Estimates, from a fitted model

For each compound: ML-estimated volume per atom [Å³]; ML-estimated formation enthalpy [eV atom⁻¹]
UBi3 29.1, -0.32
Ta3U2Li2O23 [P21/c] 15.34, -2.14
Li2O10Te2U 12.74, -1.97
UPb5Fe 26.1, -0.03
In2UNa2 27.5, -0.20
NpCo3 13.80, -0.15
ThHf2F12 14.01, -4.11
Zn2Fe10Nd2Ac2O23 11.91, -2.31